# Learned estimates of DFT results for materials that may not exist

Task: estimate the ML-DFT-r2SCAN result for cubic Bi1 C1 Pd1 [P213].
Answer: elastic anisotropy (universal index) 0.65

Q: What does ML-r²SCAN+rVV10 give for triclinic Ni1 O6 Pd2 [P-1] (temperature: 300 K)?
A: The thermal diffusivity of the lattice is 18.4 mm²/s.

Task: estimate the ML-r²SCAN+U result for the (011) surface of As2MgFeO6 [P21/c].
Answer: estimated energy gap at the surface 2.76 eV

Task: estimate the ML-r²SCAN shifted to the HSE06 gap result for cubic Co1 Na1 O6 Th1 [F-43m].
Answer: 589 nm absorption coefficient due to k-conserving transitions 0.7 per μm